# Approximate values from a learned model for possibly hypothetical materials (not simulated directly)

Q: What does ML-DFT (r2SCAN) give for the Na_Br + Br_Na antisite pair in NaAcOBr2 (P4/nmm) (charge: 0)?
A: The total energy change on exchanging the positions of two nearby atoms is 3.27 eV.

Q: What does ML-DFT (r2SCAN) give for GeSb(PO4)3 (R-3)?
A: The G is 57 GPa.

Task: estimate the ML-r²SCAN+U result for Ba2Mn3Zn3Pd3O14 (P-1).
Answer: incompressibility 121 GPa

Q: What does ML-r²SCAN with HSE06's shift give for amorphous Zr–Hf–Lu–O (17.6 at.% Zr, 13.5 at.% Hf, 2.7 at.% Lu and 66.2 at.% O) (remark: a learned potential made the glass; this method failed a lab check)?
A: The predicted Tauc band gap is 5.19 eV.

Q: What does ML-DFT (r2SCAN) give for thulium scandium oxide (TmSc3O6) (P21/m)?
A: The direction-averaged phonon thermal conductivity of the isotopically pure crystal at 300 K from the Boltzmann transport equation with r2SCAN is 6.2 W/m·K.

Task: estimate the ML-DFT (r2SCAN) result for barium niobium oxide (Ba5Nb4O15) (P-3m1).
Answer: mean linear CTE at 300 K 12.9 10⁻⁶/K

Q: What does ML-HSE06 with spin–orbit coupling give for In0.3125Ga0.6875As0.1875Sb0.8125/GaSb, strained to GaSb (001) (remark: this method failed a lab check)?
A: The ΔEc (second layer relative to the first layer) is 0.31 eV.

Q: What does ML-DFT (r2SCAN) give for the (001) face of barium nickel fluoride (Ba2NiF6) (I4/mmm)?
A: The IP is 5.82 eV.

Q: What does ML-r²SCAN+rVV10 give for the (10-2) face of potassium barium protactinium selenide (K3Ba2PaSe6) (C2/m)?
A: The IP is 4.30 eV.

Q: What does ML-r²SCAN and r²SCAN+rVV10 give for NbOCl2 (C2)?
A: The static dielectric constant κ is 12.3.

Task: estimate the ML-r²SCAN with HSE06 band edges result for Si on Ga's site in Zn2GaO2N (Cmc21) (remark: further charges may be stable).
Answer: charge-state transition level (+1/0) referenced to the VBM 2.60 eV

Task: estimate the ML-DFT (r2SCAN) result for Ti7MnCo24Si14 (R3m).
Answer: G 126 GPa

Task: estimate the ML-r²SCAN+rVV10 result for Ba2SrTe2 (P4/mbm).
Answer: formation energy per atom -1.65 eV/atom

Task: estimate the ML-DFT (r2SCAN) result for Ti2Zn4FeAg18Pt2 (P4mm).
Answer: G 33.2 GPa

Task: estimate the ML-r²SCAN+rVV10 with HSE06 band edges result for 1L-MoSSe (Se side down) in contact with PtTe (remark: this method failed a lab check).
Answer: barrier height ΦBn 1.17 eV

Q: What does ML-DFT (r2SCAN) give for Au3In/GaAs (110)?
A: The specific interface energy γi is 0.55 J/m2.

Task: estimate the ML-DFT (r2SCAN) result for BaRuOF4 (P1) (remark: without LO-TO splitting).
Answer: maximum zone-center phonon frequency (no LO-TO splitting) 773 cm^-1

Task: estimate the ML-r²SCAN+rVV10 with HSE06 band edges result for orthorhombic Ni2Si (100) on top of cubic antiperovskite Sr3BiN (110) (remark: this method failed a lab check).
Answer: barrier height ΦBn 0.61 eV

Task: estimate the ML-hybrid DFT (HSE06) result for Zr2V3La(PO4)6 (P1).
Answer: predicted Eg 2.75 eV

Task: estimate the ML-r²SCAN+rVV10 result for sodium indium neptunium chloride (NaIn2NpCl6) (C2/m).
Answer: effective mass (holes) 25.4 m0

Q: What does ML-r²SCAN+rVV10 give for the Zn (0001)–Si-terminated Ti3SiC2 (0001) interface (remark: this method failed a lab check)?
A: The interfacial cleavage energy is 1.71 J/m2.

Q: What does ML-r²SCAN+rVV10 with HSE06 band edges give for Te replacing As in barium arsenide (Ba3As14) (P21/c) (remark: further charges may be stable)?
A: The charge-state transition level (0/-1) referenced to the VBM is 1.38 eV.

Q: What does ML-DFT (r2SCAN) give for amorphous Sb71Ti21La8 oxide (remark: a learned potential made the glass)?
A: The energy of formation per atom is -2.13 eV/atom.

Task: estimate the ML-r²SCAN+rVV10 result for monolayer InSe on HfSiS.
Answer: work per unit area to rigidly separate the interface 0.30 J/m2